{"formula": "AlₓGa₁₋ₓN (x = 0.625)–In₀.₁₈₇₅Al₀.₅Ga₀.₃₁₂₅Sb heterointerface on GaN(10−10)", "xc": "ML-HSE06 + spin-orbit coupling", "remark": "this method failed a lab check", "hole barrier from the first layer into the second [eV]": -2.1}
{"formula": "Tl₃AsSeS₃", "sg": "P6₃", "xc": "ML-r2SCAN+rVV10", "electron effective mass [m_e]": 0.6}
{"formula": "non-crystalline Si–C (77 at.% Si and 23 at.% C, 2.130 g/cc)", "xc": "ML-r2SCAN+rVV10", "remark": "a learned potential made the glass", "Young's modulus [GPa]": 110}
{"formula": "Mg₂Sc₃V₂InO₁₂", "sg": "C2/m", "xc": "ML-r2SCAN+U", "predicted band gap [eV]": 1.3}
{"formula": "single-layer zirconium nitride chloride supported on zirconium silicon sulfide", "xc": "ML-r2SCAN+rVV10", "unrelaxed work of separation [J/m²]": 0.2}
{"formula": "NiCr₃Ru₄(BO₃)₈", "sg": "P1", "case": "B/Ni site exchange, charge: 0", "xc": "ML-r²SCAN", "energy to exchange two nearby atoms [eV]": 2.7}
{"formula": "CuFe(SO₃)₂", "sg": "P31m", "xc": "ML-r2SCAN+U", "electron effective mass [m_e]": 10}
{"formula": "Cs₄Ba₁₃Th₃U₃O₃₀", "sg": "R-3", "xc": "ML-r²SCAN", "hole mass [m_e]": 5}
{"formula": "La₆GeNi₃S₂", "sg": "C2/m", "xc": "ML-r2SCAN+rVV10", "formation energy [eV/atom]": -1.1}
{"formula": "Ba2FeTaO6", "sg": "P21/c", "xc": "ML-r²SCAN", "shear modulus [GPa]": 85}
{"formula": "aluminum nitride (10-10)/Ag₂BaS₂(0001) heterojunction", "xc": "ML-r2SCAN+rVV10 with HSE06 band edges", "valence offset (film less substrate) [eV]": -0.8}
{"formula": "Sn2As2O7", "sg": "Ima2", "xc": "ML-r²SCAN", "electronic permittivity": 3.9}
{"formula": "Ge₂Ir₄O₃", "sg": "R-3m", "xc": "ML-r²SCAN", "shear modulus [GPa]": 53}
{"formula": "Sc₂AlCuAs₃O₁₃", "sg": "P-1", "xc": "ML-r2SCAN+U", "electronic permittivity": 3.6}
{"formula": "TiCo₂GeN", "sg": "Cmcm", "xc": "ML-r²SCAN", "shear modulus [GPa]": 81}
{"formula": "silver aluminum telluride (110)/iron trigallide (101) heterojunction", "xc": "ML-r2SCAN+rVV10 with HSE06 band edges", "valence offset (film less substrate) [eV]": -0.3}